Estimates, from a fitted model

For each compound: ML-estimated band gap energy [eV]; ML-estimated thermal conductivity λ [W/(m K)]; ML-estimated volume per atom [Å³]; ML-estimated polycrystalline shear modulus [GPa]
Mn$_{0.93}$O$_{0.72}$B$_{0.28}$: 1.58 7.2 10.40 66
LaPSe$_3$S: 2.43 1.16 26.6 17.1
Cs$_{0.95}$Ir$_{0.05}$: 2.76 5.8 99.2 0.95
K2ZnSe2O6: 5.06 1.32 15.70 20.3
Cs$_3$LaCuS$_4$ [P-43m, No. 215]: 2.44 0.60 32.0 12.6
Mg$_{0.52}$Mn$_{0.48}$GeN$_2$: 2.81 12.4 11.95 82
Cs$_9$Al$_2$Sb$_5$: 1.13 0.479 43.9 6.4
EuGaTe2O9: 3.09 3.84 12.77 54
Cu1.92S0.048N0.12O0.912 [Pn-3m]: 2.40 2.47 13.14 14.1
Na4Zn7H12W2N14: 2.98 2.39 11.86 24.9
Al$_{0.47}$Sn$_{0.53}$O$_2$: 4.64 19.9 10.42 118
Mg$_{0.85}$Ge$_{0.15}$O: 5.89 5.9 9.88 107
K$_3$AlS$_3$: 3.85 1.17 27.9 9.9
MgTaHgSe4: 1.39 0.75 24.9 19.3
Li$_{1.1}$Ag$_{0.9}$MoO$_4$: 3.33 1.25 13.16 16.9
BaHg$_{0.5}$Cd$_{0.5}$Se$_2$: 1.85 0.485 30.1 19.2
Zr0.97Ti0.03S2O8: 4.72 3.87 11.89 41.1
SbP: 0.82 9.2 23.9 28.2
Zn$_{0.77}$S$_{0.55}$Ga$_{0.45}$P$_{0.23}$: 2.10 3.47 19.87 34.6
Sb$_3$NiO$_8$: 2.80 21.6 11.10 100
Cs2HgSnTe4: 1.11 0.396 39.3 8.0
HfZr4N6: 1.42 11.3 11.70 146
Hg3Bi2(OF4)2: 3.58 0.62 14.74 20.9
CaLu$_2$Se$_{0.04}$S$_{3.96}$: 2.90 2.30 22.9 34.2